ML estimates for known or invented materials.

Formula, Space group, Functional, Remark, Highest optical phonon frequency at Γ [1/cm]
TlTmSe2, R-3m, ML-r2SCAN+rVV10, without LO-TO splitting, 175
Ga5 La3 Mn1 O14, P321, ML-r2SCAN+U, without LO-TO splitting, 774
Mg1 O8 P2 Sr1 V1, P-1, ML-r2SCAN+U, without LO-TO splitting, 1140
Ba4 S1 Te3, P2/c, ML-r2SCAN+rVV10, without LO-TO splitting, 167
aluminum orthovanadate, I41/amd, ML-r²SCAN, without LO-TO splitting, 985
CsCaAs3O9, Cm, ML-r²SCAN, without LO-TO splitting, 971
Fe4 Ga2 O9, P-3c1, ML-r2SCAN+U, without LO-TO splitting, 693
cesium metatantalate, Pbcm, ML-r2SCANh, without LO-TO splitting, 956